Machine-learning estimates, not calculations

At the ML-predicted r2SCAN+rVV10 level, an orthorhombic TiGe2(111)/hexagonal Hf5Ge3(10-11) junction shows a W_sep of 2.97 J/m². According to ML-predicted r2SCAN+rVV10, Pm-3m ScAl3(100) on I-42d CdSiAs2(110) (remark: this method failed a lab check: work of separation) has a W_sep of 1.47 J/m². At the ML-predicted r2SCAN+rVV10 level, a cubic Ir(111)/tetragonal AgInSe2(103) junction (remark: this method failed a lab check: work of separation) shows a W_sep of 2.09 J/m². At the ML-predicted r2SCAN+rVV10 level, an orthorhombic MgSiN2(010)/4H SiC(11-20) junction shows a W_sep of 4.17 J/m². At the ML-predicted r2SCAN+rVV10 level, I4/mmm In(101) on P2/c NiWO4(120) (remark: this method failed a lab check: work of separation) shows a W_sep of 0.67 J/m². At the ML-predicted r2SCAN+rVV10 level, a ζ-Fe2N-type W2C(101)/cubic Li2S(111) junction (remark: this method failed a lab check: work of separation) shows a W_sep of 1.45 J/m². According to ML-predicted r2SCAN+rVV10, a rutile-type IrO2(110)/monoclinic MoO2(010) junction has a W_sep of 2.1 J/m². At the ML-predicted r2SCAN+rVV10 level, a tetragonal AgYTe2(100)/cubic BP(100) junction shows a W_sep of 1.47 J/m². According to ML-predicted r2SCAN+rVV10, a hexagonal Hf3Al3C5(0001)/cubic CaS(100) junction (remark: this method failed a lab check: work of separation) has a W_sep of 0.88 J/m². At the ML-predicted r2SCAN+rVV10 level, a monoclinic Nb2Se(100)/B2 PrCd(110) junction shows a W_sep of 1.8 J/m². At the ML-predicted r2SCAN+rVV10 level, a rhombohedral Sr2NI(0001)/cubic BaSnO3(100) junction shows a W_sep of 0.24 J/m². According to ML-predicted r2SCAN+rVV10, Ni(001) on Ta-ended Ta2B(001) (CuAl2 structure) (remark: this method has passed no lab check, and failed one on pairs that react) has a W_sep of 5.44 J/m². According to ML-predicted r2SCAN+rVV10, P4/mmm TiAl(001) on I4/mcm CuAl2(101) has a W_sep of 3.78 J/m². According to ML-predicted r2SCAN+rVV10, a tetragonal NbP(001)/FeB-type ZrGe(001) junction has a W_sep of 3.39 J/m². According to ML-predicted r2SCAN+rVV10, Fm-3m Ag(100) on Pnma Co2Si(001) has a W_sep of 2.42 J/m². According to ML-predicted r2SCAN+rVV10, a monoclinic TaSb2(10-1)/hexagonal NbAu2(10-10) junction has a W_sep of 2.83 J/m². At the ML-predicted r2SCAN+rVV10 level, an orthorhombic GeF2(011)/hexagonal BeO(11-20) junction shows a W_sep of 0.8 J/m². At the ML-predicted r2SCAN+rVV10 level, an orthorhombic BaPd(010)/cubic Mg2Sn(110) junction (remark: this method failed a lab check: work of separation) shows a W_sep of 0.9 J/m². According to ML-predicted r2SCAN+rVV10, Pt(111) on Ta-ended TaN(10−12) (tungsten carbide structure) (remark: this method has passed no lab check, and failed one on pairs that react) has a W_sep of 5.62 J/m². According to ML-predicted r2SCAN+rVV10, a fcc Cu(100)/cubic AuZn(110) junction has a W_sep of 2.99 J/m². According to ML-predicted r2SCAN+rVV10, an orthorhombic YSi(111)/orthorhombic Pt2Ge3(100) junction has a W_sep of 2.67 J/m². At the ML-predicted r2SCAN+rVV10 level, a hexagonal Nb2AlC(10-10)/face-centered cubic Pd(100) junction shows a W_sep of 3.55 J/m². At the ML-predicted r2SCAN+rVV10 level, a hexagonal NbN(10-10)/TiSi2(111) (Fddd) junction shows a W_sep of 1.65 J/m². According to ML-predicted r2SCAN+rVV10, Pm-3m ScPt(110) on Fd-3m ZnAl2S4(110) (remark: this method failed a lab check: work of separation) has a W_sep of 1.26 J/m². According to ML-predicted r2SCAN+rVV10, a cubic ScAuSn(110)/monoclinic PbTi3O7(100) junction has a W_sep of 0.96 J/m². At the ML-predicted r2SCAN+rVV10 level, R-3m Ba2NF(0001) on I4/mmm Th2N2Te(101) shows a W_sep of 0.75 J/m². According to ML-predicted r2SCAN+rVV10, I4/mmm Pt2Si(112) on R-3 ScCl3(0001) (remark: this method failed a lab check: work of separation) has a W_sep of 0.29 J/m². At the ML-predicted r2SCAN+rVV10 level, a rutile-type RuO2(100)/hexagonal MoTe2(0001) junction (remark: this method failed a lab check: work of separation) shows a W_sep of 0.41 J/m². According to ML-predicted r2SCAN+rVV10, a cubic LaRu2(100)/body-centered cubic Na(100) junction has a W_sep of 1.26 J/m². According to ML-predicted r2SCAN+rVV10, P6/mmm YSi2(11-20) on Cmc21 WP2(010) has a W_sep of 1.13 J/m². At the ML-predicted r2SCAN+rVV10 level, Rh(001) on PtCoO2(11−20) (delafossite structure) (remark: this method has passed no lab check, and failed one on pairs that react) shows a W_sep of 2.99 J/m². At the ML-predicted r2SCAN+rVV10 level, a rhombohedral perovskite CsGeI3(11-20)/cubic Na2Se(110) junction shows a W_sep of 0.38 J/m².